C15H18N2O (P1), (100) surface by ML-r²SCAN+rVV10 => ionization energy 5.05 eV
tetragonal RbOH(001) surface (No. 129) by ML-DFT (r2SCAN) => ionization energy 3.93 eV
RuLi4F12 (I-43m), (110) surface by ML-r²SCAN+rVV10 => ionization energy 9.01 eV
Cu3Al7O12 (P-31m), (10-12) surface by ML-DFT (r2SCAN) => ionization energy 4.70 eV
Ba3Fe2TiO9 (P63mc), (0001) surface by ML-r²SCAN+U => ionization energy 4.19 eV
triclinic SrY2Si3O10(010) surface (No. 2) by ML-DFT (r2SCAN) => ionization energy 6.16 eV
CsYMnSe3 (Cmcm), (021) surface by ML-r²SCAN+rVV10 => ionization energy 4.15 eV
tetragonal TlAlS2(001) surface (No. 140) by ML-DFT (r2SCAN) => ionization energy 5.13 eV
trigonal Mg3N2(12-34) surface (No. 164) by ML-DFT (r2SCAN) => ionization energy 3.43 eV
orthorhombic BeNiHfS4(010) surface (No. 62) by ML-r²SCAN+rVV10 => ionization energy 6.04 eV
monoclinic AlSb(BO3)2(100) surface (No. 5) by ML-DFT (r2SCAN) => ionization energy 7.24 eV
orthorhombic Be4ThN4(131) surface (No. 65) by ML-DFT (r2SCAN) => ionization energy 4.06 eV
orthorhombic Tl2SnO5(101) surface (No. 62) by ML-DFT (r2SCAN) => ionization energy 6.78 eV
tetragonal Ba3Sc2P4(001) surface (No. 142) by ML-DFT (r2SCAN) => ionization energy 3.21 eV
orthorhombic Cs2RbTaSe4(011) surface (No. 70) by ML-r²SCAN+rVV10 => ionization energy 4.41 eV
LiTi(CO3)(PO4) (P21), (100) surface by ML-r²SCAN+rVV10 => ionization energy 8.06 eV
triclinic Tb4Zr3O12(10-2) surface (No. 2) by ML-DFT (r2SCAN) (remark: 4f levels left out) => ionization energy 6.10 eV
orthorhombic BaY2O4(001) surface (No. 62) by ML-DFT (r2SCAN) => ionization energy 4.88 eV
Cr3YO6 (Pnma), (101) surface by ML-DFT (r2SCAN) => ionization energy 4.44 eV
orthorhombic BaSr7Tl4O16(100) surface (No. 22) by ML-DFT (r2SCAN) => ionization energy 4.32 eV
triclinic Cs10Rb2TiIn5Sn3Se4(110) surface (No. 2) by ML-r²SCAN+rVV10 => ionization energy 2.09 eV
tetragonal MgHgSn2N4(100) surface (No. 82) by ML-DFT (r2SCAN) => ionization energy 5.20 eV
BiMg2O2(AsO4) (Cmcm), (130) surface by ML-DFT (r2SCAN) => ionization energy 6.12 eV
tetragonal IrPO4(100) surface (No. 82) by ML-DFT (r2SCAN) => ionization energy 6.77 eV
rhombohedral CsAcSe2(10-14) surface (No. 166) by ML-r²SCAN+rVV10 => ionization energy 4.55 eV
monoclinic Ba2CaRe2N6(001) surface (No. 12) by ML-DFT (r2SCAN) => ionization energy 2.54 eV
tetragonal BaAc2ZnO5(100) surface (No. 140) by ML-DFT (r2SCAN) => ionization energy 4.07 eV
triclinic CuHg3AlO5(1-10) surface (No. 1) by ML-DFT (r2SCAN) => ionization energy 5.89 eV
monoclinic CrTiSbO6(10-3) surface (No. 14) by ML-r²SCAN+U => ionization energy 6.59 eV
monoclinic ScNb3O9(102) surface (No. 11) by ML-DFT (r2SCAN) => ionization energy 7.35 eV
monoclinic Cs2ThW3O12(001) surface (No. 10) by ML-DFT (r2SCAN) => ionization energy 5.28 eV
CaGaSnH (P3m1), (11-20) surface by ML-r²SCAN+rVV10 => ionization energy 4.25 eV